# ML estimates for possibly hypothetical materials (not simulated directly)

- GaInS3 (Cmc21): ML-r2SCAN electronic dielectric permittivity ε_el (r2SCAN meta-GGA) 5.95
- Al4SeO7 (C2/c): ML-HSE06 clamped-ion dielectric permittivity ε(∞) 2.88